Estimated by a model fitted to DFT

Compound  Case  Method  Remark  Result
polar orthorhombic HfO2  Al on Hf's site next to Cu on Hf's site  ML-estimated HSE06  shallow levels aren't counted  -2/-3 thermodynamic level (from VBM) 2.22 eV
3C-SiC  Zn_C + V_C complex with charge -4  estimated r2SCAN  -  migration enthalpy 4.61 eV